The following values are all machine-learning estimates of the named functional's results, rather than calculations or measurements. Some random noise has been added.

Note that the ML-predicted HSE06 neutral complex binding energy for an extra Co atom between lattice sites directly beside N at an interstitial site in germanium is 2.03 eV.
The ML-predicted r2SCAN relaxed separation work for a film of TiN(001) on FeB-type TiB(210) with S at a coverage of 0.39 ML at the interface (remark: not checked against measurements) is 0.4 J/m2.
The value we adopt for the ML-predicted HSE06 binding energy (drop in energy from two distant neutral defects to one neutral pair) of an interstitial H atom adjacent to one Li atom in an interstitial position in bixbyite Sc2O3 is about 0.4 eV.
The film-substrate work of separation (including relaxation, with the impurity remaining on the surface where it is more stable) for an overlayer of NiAl(110) on CoSi2(111) (fluorite structure) with a sheet density of 7.2e14 S atoms per cm² at the buried interface (remark: this method has passed no lab check, and failed one on pairs that react), according to ML-predicted r2SCAN+rVV10, is 0.5 J/m2.
ML-predicted r2SCAN+rVV10 predicts the relaxed adhesion energy (work per area to split the interface, minimized over which surface keeps the impurity) for In(101) on ScB2(10-11) (aluminium diboride structure) with 1.3e15 Cl atoms per square centimetre between them (remark: this method has passed no lab check, and failed one on pairs that react) to be about 1.5 J/m².
According to ML-predicted r2SCAN, the segregation energy (dopant energy at the best interface site minus that inside the semiconductor) for the F_i defect at the junction of TaB2 and Si(001) (remark: an idealized interface) equals -1.8 eV.
Our ML-predicted r2SCAN estimate of the bulk-to-interface segregation energy for the Ag/Ge(111) heterointerface hosting one Pt atom in an interstitial position (remark: an idealized interface) is -1.1 eV.
ML-predicted HSE06 predicts the binding energy (energy released when two neutral defects form a neutral pair) for substitutional Bi on the B site and one H atom in place of a host N atom side by side in bulk hexagonal BN to be 7.1 eV.
Note on Ru at an interstitial site where amorphous Ta0.7La0.3O2.2 meets Si(001) (remark: an idealized interface; a learned potential made the glass): energy of segregation (dopant at the optimal interface site minus dopant in the semiconductor) with ML-predicted r2SCAN is -0.51 eV.
For the pair binding strength (energy by which the neutral pair lies below its separate neutral constituents) for a pair of adjacent defects in silicon comprising the Li_Si substitutional defect and interstitial Ti, the ML-predicted HSE06 value is 2.6 eV.
Q: What is the ML-predicted HSE06 trap binding energy (last interstitial only, all species neutral, positive if trapped) for the defect in silicon made by adding one Ru atom in an interstitial position to a vacant site bordered by four Te in substitutional positions? A: 0.5 eV.
This section concerns the nearest-neighbour pair of Ni substituting for Ge and a vacancy in Ge, whose pair stabilization energy (energy saved by combining two neutral defects into a neutral complex) in ML-predicted HSE06 is 1.2 eV.
With ML-predicted r2SCAN, the interface segregation energy for a single C atom replacing Ge at an interface site in the W/Ge(001) stack (remark: an idealized interface) is -2.2 eV.
The ML-predicted HSE06 number for the binding energy of an extra Ti atom between lattice sites as a nearest neighbour of the Nb_Zn substitutional defect in ZnSe (F-43m) (remark: all defects neutral) is 2.00 eV.
[ML-predicted r2SCAN] The bulk-to-interface segregation energy for V (bcc) on Si(110) with interstitial W at the interface (remark: an idealized interface) is -3.3 eV.
With ML-predicted r2SCAN, the segregation energy (dopant energy at the best interface site minus that inside the semiconductor) for a single Fe interstitial at the interface of Si(001) with an overlayer of amorphous Sc0.9Al0.1O1.5 (remark: an idealized interface; a learned potential made the glass) is -0.3 eV.
Entry for the nearest-neighbour configuration of interstitial Mo and interstitial H in Ge (Fd-3m): ML-predicted HSE06 neutral complex binding energy = 1.5 eV.
